Machine-learning estimates for real and hypothetical materials.

Calculations on Ca24.5Zr12Si5O58.5 glass with ML-r2SCAN with HSE06's shift (remark: a learned potential made the glass; this method failed a lab check) yield an estimated Tauc optical gap of 5.35 eV.